Machine-learning estimates, not calculations

Within estimated r²SCAN+rVV10, MAX-phase Zr2InN(0001)/CaCu5-type YCo5(0001) is found to have an interface separation energy of 4.66 J/m2.
Within estimated r²SCAN+rVV10, rhombohedral NaInS2(10-11)/trigonal Pr2O3(0001) is found to have an interface separation energy of 0.7 J/m2.